ML-r²SCAN gives the (114) surface of Tc3Fe4Ge (I4/mmm) a surface energy of 2.1 J/m².